Surrogate-model predictions for real and hypothetical materials (not simulated directly).

With ML-r²SCAN+rVV10, we obtain for a-(Al2O3)0.43(SiO2)0.438(P2O5)0.133 (remark: a learned potential made the glass) a density of 2.6 g/cm³.
Calculations on LaBaCsF6 (P3, No. 143) with ML-PBE0 (remark: without LO-TO splitting) yield a highest Γ-point phonon frequency of 374 1/cm.
With ML-HSE06, we obtain for Sc6AsS5 (C2/m, No. 12) an estimated energy band gap of 0.0 eV.
Calculations on Al3Sc(111) on ZrN(110) (rock salt structure) with ML-r²SCAN+rVV10 (remark: this method failed a lab check) yield a W_sep of 2.8 J/m2.
Calculations on RuZr5 (C2/m, No. 12) with ML-r²SCAN yield a ρ(300 K) of 45 μΩ cm.
With ML-r²SCAN, we obtain for IrGe on AlGaN2(10-10) an interfacial energy γ of 1.8 J/m2.
With ML-r²SCAN, we obtain for DyCaNa7F12 (R-3, No. 148) (remark: without LO-TO splitting) a highest Γ-point phonon frequency of 460 1/cm.
Calculations on the a-SiO2/a-HfO2 interface with U–Sr oxide interlayer (cation ratio 75:25) with ML-r²SCAN (remark: a learned potential made the glass; this method failed a lab check; the HfO2 is largely crystalline) yield a Vth change of -0.35 V.
Calculations on the neutral scandium vacancy in scandium monocarbide (P6_422, No. 181) (Sc-rich) with ML-r²SCAN yield a formation energy of 4.6 eV.
Calculations on Fm-3m Pt(100) on P4/nmm CaHCl(001) with ML-r²SCAN+rVV10 with HSE06 band edges (remark: this method failed a lab check) yield a Schottky barrier to the conduction band of 2.6 eV.
Calculations on a (411) slab of Sb3CuN3 (I-43m, No. 217) with ML-RPBE yield a ΔE_H (RPBE) of -0.5 eV.
With an ML model of a dielectric-dependent hybrid+SOC, we obtain for the β-Ga1.5Al0.5O3–β-Ga0.75Al1.25O3 heterointerface, pseudomorphic on β-Ga2O3(001) (remark: this method failed a lab check) a conduction band offset of the second layer with respect to the first layer of 0.7 eV.
With ML-r²SCAN, we obtain for Zr2Pd9As3 (P-31m) an estimated energy band gap of 0.0 eV.
With ML-r²SCAN, we obtain for a (001) slab of RbHS2O7 (P2_1/c, No. 14) (from the bulk band edges) an ionization potential of 8.1 eV.
With ML-r²SCAN+rVV10, we obtain for Rb6B12PbS6 (R3m, No. 160) a valence-band hole effective mass of 1.6 m₀.
Calculations on the a-SiO2/a-HfO2 interface with Nd–Ta oxide interlayer (cation ratio 50:50) with ML-r²SCAN (remark: a learned potential made the glass; this method failed a lab check; the HfO2 is largely crystalline) yield a Vth change of -0.30 V.
With ML-HSE06+SOC, we obtain for the GaSb–Al0.5Ga0.5As0.75Sb0.25 heterointerface, pseudomorphic on GaSb(001) (remark: this method failed a lab check) a conduction band offset of the second layer with respect to the first layer of -0.1 eV.
With ML-r²SCAN, we obtain for Cu12Pt4Ba (Im-3, No. 204) a ρ(300 K) of 10 μΩ cm.
With ML-r²SCAN, we obtain for Lu3GdKCs3O8 (P-1, No. 2) an elastic shear modulus of 40 GPa.
With ML-r²SCAN+rVV10 with HSE06 band edges, we obtain for the P-4m2 CdZnTe2(001) [zincblende (100)]/Imm2 SrSi6N8(010) interface a valence band offset of the film with respect to the substrate of 1.2 eV.
Calculations on MgPd5Au6 (Immm) with ML-r²SCAN yield a ħω_p of 5.5 eV.
Calculations on Ni4Sr2SiAs2 (I-4m2, No. 119) with ML-r²SCAN yield an elastic shear modulus of 36 GPa.
With ML-r²SCAN, we obtain for Cu and Mg on each other's sites in Mg2CuSi (Amm2) (charge: 0) an energy required to interchange two atoms on nearby lattice sites of 0.8 eV.
With ML-HSE06, we obtain for a (0001) slab of Sr3IrC3N3 (P6_3/m, No. 176) (from the bulk band edges) an ionization potential of 3.0 eV.